Surrogate-model predictions

formula & space group & case & functional & remark & result \\
\hline
beta-Si3N4 & P63/m & nearest-neighbour pair of the Ge-on-Si substitution and a single Sb atom replacing Si & ML-HSE06 & - & binding energy at E_F = the valence band's top -0.04 eV \\
α-Al2O3 & - & Sn on Al's site next to Ti on Al's site & ML-estimated HSE06 & shallow levels aren't counted & ε(+2/+1) − E_V 3.58 eV \\
AlAs & - & P in interstitial configuration with charge -1, zinc-blende & ML-predicted r2SCAN & - & long-range migration barrier 0.93 eV \\
ZrSiO4 & I41/amd & migration of interstitial sulfur, zircon-type, charge -2 & ML-r2SCAN & - & migration barrier 0.43 eV \\
anatase TiO2 & I41/amd & Ge on Ti's site next to interstitial H & ML-predicted HSE06 & - & binding energy in the neutral charge state 0.1 eV \\
α-quartz SiO2 & - & Lu on Si's site next to interstitial Cu & ML-estimated HSE06 & - & binding energy evaluated at the conduction band's bottom -0.08 eV \\
4H-SiC & - & S occupying one Si site and substitutional Mo on the C site on neighbouring sites & estimated HSE06 & - & binding energy evaluated at the conduction band's bottom 1.99 eV \\
silicon & - & Cl_i-Co_i complex & surrogate HSE06 & - & binding energy evaluated at mid-gap 0.01 eV \\
cuprite Cu2O & - & C on the O sublattice and a vacancy on the Cu sublattice side by side & ML-predicted HSE06 & - & pair binding energy for a Fermi level at the valence band's top 1.83 eV \\
m-HfO2 & - & complex of a C atom at an interstitial site and interstitial Fe & ML-estimated HSE06 & shallow levels aren't counted & position of the +1/0 level above the VBM 3 eV \\
bromellite (BeO) & - & 1NN complex of an empty O lattice site with Nb on the Be sublattice & ML-HSE06 & - & binding energy (positive if they attract) (Nb_Be(0) + v_O(0) → Nb_Be–v_O(0)) 3.13 eV \\
rock-salt TiN & - & Cr on N moving with a neighbouring V_N & surrogate r2SCAN & - & diffusion barrier 3.69 eV \\